Rough figures, taken from calculations and perturbed at random.

If you need the E(d = 5.68 Å) − E(nearest pair) for q = 0 (lowest found) for Si(Al)–Be(Al) in B3 AlAs, approximate r2SCAN meta-GGA gives about -0.11 eV.
In this work, the E(d = 3.23 Å) − E(nearest pair) for q = +2 (lowest found) for V(N)–Cd(Ga) in wurtzite GaN at the approximate r2SCAN meta-GGA level is about 0.68 eV.
If approximate r2SCAN meta-GGA is used for a vanadium atom occupying a silicon lattice site next to a phosphorus atom occupying a carbon lattice site in 4H-SiC, the resulting E(d = 4.4 Å) − E(nearest pair) for q = +2 (lowest found) is 0.3 eV.
The table lists the approximate r2SCAN meta-GGA E(d = 3.85 Å) − E(nearest pair) for q = -1 (lowest found) for N(O)–Mg(Zn) in InGaZnO4 (P2/m, ordered alloy) as about -0.12 eV.
In the approximate r2SCAN meta-GGA description of F(O)–Ca(Hf) in monoclinic HfO2 (P2_1/c), the E(d = 4.28 Å) − E(nearest pair) for q = -1 (lowest found) is 0.54 eV.
Note on V(O)–N(O) in rutile GeO2 (P4_2/mnm): E(d = 3.82 Å) − E(nearest pair) for q = +1 (lowest found) with approximate r2SCAN meta-GGA is 0.44 eV.
[approximate r2SCAN meta-GGA] The E(d = 4.17 Å) − E(nearest pair) for q = -2 (lowest found) for N(O)–Al(Hf) in ordered Hf0.5Zr0.5O2 (Pc, ordered alloy) is about -0.30 eV.
Checked the approximate r2SCAN meta-GGA E(d = 3.23 Å) − E(nearest pair) for q = +3 (lowest found) for Sn(Ga)–F(N) in wurtzite GaN (P6_3mc) and got about -0.51 eV.
Note on Ti(Zr)–C(O) in monoclinic ZrO2 (P2_1/c): E(d = 4.05 Å) − E(nearest pair) for q = -2 (lowest found) with approximate r2SCAN meta-GGA is about 0.3 eV.
Within approximate r2SCAN meta-GGA, the E(d = 3.92 Å) − E(nearest pair) for q = 0 (lowest found) for Sc(Hf)–F(O) in baddeleyite-type HfO2 comes to 0.49 eV.
[approximate r2SCAN meta-GGA] The E(d = 4.56 Å) − E(nearest pair) for q = +2 (lowest found) for Cl(O)–Cl(O) in B4 ZnO is -0.3 eV.
